According to ML-r²SCAN, GaZnPdCu [Pmmm, no. 47] has an interband imaginary permittivity ε″ at 1.25 eV of 6.7.